{"formula": "NiB on InGaP2(110)", "xc": "ML-r2SCAN with HSE06 band edges", "remark": "this method failed a lab check", "electron barrier [eV]": 0.8}
{"formula": "pentatantalum trisilicide–boron arsenide (110) interface", "xc": "ML-r2SCAN with HSE06 band edges", "remark": "this method failed a lab check", "electron barrier [eV]": 1.4}
{"formula": "Mg2La–AlGaSb2 (001) interface", "xc": "ML-r2SCAN with HSE06 band edges", "remark": "this method failed a lab check", "electron barrier [eV]": 0.2}
{"formula": "Pt5Ga3–aluminum phosphide (110) interface", "xc": "ML-r2SCAN with HSE06 band edges", "remark": "this method failed a lab check", "electron barrier [eV]": 0.9}
{"formula": "TiCu2Al–AlGaAs2 (001) interface", "xc": "ML-r2SCAN with HSE06 band edges", "remark": "this method failed a lab check", "electron barrier [eV]": 0.7}
{"formula": "platinum dialuminide–aluminum arsenide (001) interface", "xc": "ML-r2SCAN with HSE06 band edges", "remark": "this method failed a lab check", "electron barrier [eV]": 0.9}
{"formula": "iridium–c-BN (110) interface", "xc": "ML-r2SCAN with HSE06 band edges", "remark": "this method failed a lab check", "electron barrier [eV]": 3.3}
{"formula": "Zr5Te4–indium phosphide (100) interface", "xc": "ML-r2SCAN with HSE06 band edges", "remark": "this method failed a lab check", "electron barrier [eV]": 0.3}
{"formula": "PtSb–cadmium sulfide (000-1) interface", "xc": "ML-r2SCAN with HSE06 band edges", "remark": "this method failed a lab check", "electron barrier [eV]": 0.6}
{"formula": "Ta2AlC–4H-SiC (0001) interface", "xc": "ML-r2SCAN with HSE06 band edges", "remark": "this method failed a lab check", "electron barrier [eV]": 0.2}
{"formula": "Ta3B4–In2AsP (110) interface", "xc": "ML-r2SCAN with HSE06 band edges", "remark": "this method failed a lab check", "electron barrier [eV]": -0.1}
{"formula": "YPd3–gallium nitride (10-10) interface", "xc": "ML-r2SCAN with HSE06 band edges", "remark": "this method failed a lab check", "electron barrier [eV]": 1.0}